Values estimated by a neural network for possibly hypothetical materials (not simulated directly)

Task: estimate the ML-r2SCAN+rVV10 with HSE06 band edges result for Pb(001) on Li2O(111) (antifluorite structure).
Answer: Schottky barrier height for electrons 5.1 eV

Task: estimate the ML-r2SCAN+rVV10 with HSE06 band edges result for Sc(0001)/SiO2(110) (rutile type).
Answer: Schottky barrier height for electrons 3.0 eV

Q: What does ML-r2SCAN+rVV10 with HSE06 band edges give for TiN(001)/sinoite-structured Si2N2O(110)?
A: The Schottky barrier height for electrons is 3.7 eV.

Task: estimate the ML-r2SCAN+rVV10 with HSE06 band edges result for Bi(0001)/rock salt-structured KBr(110).
Answer: Schottky barrier height for electrons 2.7 eV

Task: estimate the ML-r2SCAN+rVV10 with HSE06 band edges result for Bi(0001) on YF3(001) (β-YF3 structure).
Answer: Schottky barrier height for electrons 4.4 eV

Q: What does ML-r2SCAN+rVV10 with HSE06 band edges give for Cr(110)/rock salt-structured KCl(110)?
A: The Schottky barrier height for electrons is 1.7 eV.

Task: estimate the ML-r2SCAN+rVV10 with HSE06 band edges result for Pt3Sn(111)/B-type pentoxide-structured Ta2O5(110).
Answer: Schottky barrier height for electrons 2.3 eV

Q: What does ML-r2SCAN+rVV10 with HSE06 band edges give for Pb(111)/Zr-terminated orthorhombic perovskite-structured CaZrO3(010)?
A: The Schottky barrier height for electrons is 2.2 eV.